# Estimates from a network trained on simulations for real and hypothetical materials (not first-principles results)

| Formula | Symmetry | Functional | Result |
|---|---|---|---|
| K3Cu(AsO4)2 | P-4c2 | ML-r2SCAN shifted to the HSE06 gap | Δn(589 nm) 0.38 |
| Nb2SeS2 | P21/m | ML-r²SCAN | hyperbolic bandwidth 0.000 eV |
| Cu10GaAl6 | P-31m | ML-r²SCAN | interband part of Im ε(ω) at a photon energy of 1.25 eV 24.8 |
| CuMg2(AsO4)2 | P-1 | ML-r²SCAN | magnetic moment 0.000 μ_B/atom |
| TiAl2CuTe2Se7 | Cmmm | ML-r2SCAN+rVV10 | ferromagnetic stabilization energy relative to the lowest competing magnetic order -3 meV per magnetic atom |
| rhombohedral lithium niobate (11-20) covered by orthorhombic germanium monosulfide (100) | - | ML-r2SCAN+rVV10 | interface dipole potential 0.07 eV |
| Sr4Pt3Au | P4/mmm | ML-r²SCAN | mean sound velocity vm 1.87 km s⁻¹ |
| Rb5La2Cu5Bi3O15 | C2/m | ML-r2SCAN+U | n(589 nm) 2.47 |